Rough figures, taken from calculations and perturbed at random

| compound | symmetry | system | method | remark | result |
|---|---|---|---|---|---|
| Si | - | diffusion of Si-site S via Si vacancies, charge state +1, unpaired electrons: 1 | approximate r²SCAN | The lowest form's or the saddle's largest moves, in the smaller cell and then in HSE06, add up to over 0.8 Å, so HSE06's value is less sure | Em (3D) 2.1 eV |
| TiO₂ (titanium oxide) | P4₂/mnm, no. 136 | Liᵢ diffusion, rutile, charge state +1 | approximate r²SCAN | The lowest form's or the saddle's largest moves, in the smaller cell and then in HSE06, add up to over 0.8 Å, so HSE06's value is less sure | [0 0 1] migration barrier 0.3 eV |
| Ge | - | Siᵢ diffusion, charge state 0 | approximate r²SCAN | - | Em (3D) 0.62 eV |